Q: What does ML-HSE06 give for PaFrCl$_6$ (R-3m)?
A: The estimated bandgap is 4.11 eV.

Task: estimate the ML-HSE06 result for Hg$_2$Sr$_2$Te$_3$O (Cmm2).
Answer: estimated bandgap 1.43 eV

Task: estimate the ML-HSE06 result for BiAgBa$_2$Te (P6$_3$/mmc).
Answer: estimated bandgap 0.65 eV

Q: What does ML-HSE06 give for Ti11Mn2Co4H2O26 (P1)?
A: The estimated bandgap is 2.15 eV.

Task: estimate the ML-HSE06 result for Ag3VSe4 (P-43m).
Answer: estimated bandgap 1.53 eV

Q: What does ML-DD-r²SCANH with spin-orbit coupling give for CaPb(GdO3)2 (P61)?
A: The estimated bandgap is 4.10 eV.

Task: estimate the ML-G0W0 with spin-orbit coupling result for Y$_3$SbTe$_6$ (C2/m).
Answer: estimated bandgap 1.59 eV

Q: What does an ML model of an optimally tuned hybrid with spin-orbit coupling give for HfY$_2$Li$_2$TeS$_9$ (P1)?
A: The estimated bandgap is 1.93 eV.

Q: What does ML-GW (G0W0 from r²SCAN) give for ErAgO$_2$ (R-3m) (remark: 4f levels left out)?
A: The estimated bandgap is 3.98 eV.

Task: estimate the ML-GW (G0W0 from HSE06) result for Cu2BeGeTe4 (I-4).
Answer: estimated bandgap 0.68 eV

Q: What does ML-HSE06 give for Rh$_7$InRb$_{12}$I$_{36}$ (Imm2)?
A: The estimated bandgap is 1.60 eV.

Task: estimate the ML-HSE06 result for Al2Ge2O7 (C2/c).
Answer: estimated bandgap 5.74 eV

Task: estimate the ML-HSE06 result for BeInAgGeS$_4$ (I-4).
Answer: estimated bandgap 1.88 eV

Q: What does ML-HSE06 give for BaSe$_2$F (P-1)?
A: The estimated bandgap is 1.59 eV.

Q: What does ML-HSE06 give for CdCu$_2$Au$_2$La$_3$Sb$_4$ (P-4m2)?
A: The estimated bandgap is 0.00 eV.

Task: estimate the ML-GW (G0W0 from r²SCAN) result for Ho2ErTa3O12 (C2/c) (remark: 4f levels left out).
Answer: estimated bandgap 6.37 eV